PrEuSnS3 (praseodymium europium tin sulfide) [No. 62] by ML-r2SCAN meta-GGA (remark: 4f levels left out) -> estimated V(∂E_g^dir/∂V) 0.74 eV
SnSr3OSe4 [No. 33] by ML-r2SCAN meta-GGA -> estimated V(∂E_g^dir/∂V) -1.27 eV
copper(II) gallate (CuGa2O4) [No. 74] by ML-r2SCAN+U -> estimated V(∂E_g^dir/∂V) 1.51 eV
CuAl4BaBO9 [No. 11] by ML-r2SCAN meta-GGA -> estimated V(∂E_g^dir/∂V) -2.04 eV
CuSeF6 [No. 148] by ML-r2SCAN meta-GGA -> estimated V(∂E_g^dir/∂V) -0.42 eV
Bi2NdO4Br [No. 123] by ML-r2SCAN meta-GGA (remark: 4f levels left out) -> estimated V(∂E_g^dir/∂V) 1.86 eV
Ba4ZnCrO8 (barium zinc chromium oxide) [No. 12] by ML-r2SCAN+U -> estimated V(∂E_g^dir/∂V) 1.13 eV
CaCr2HfO6 (calcium chromium hafnium oxide) [No. 146] by ML-r2SCAN+U -> estimated V(∂E_g^dir/∂V) -1.77 eV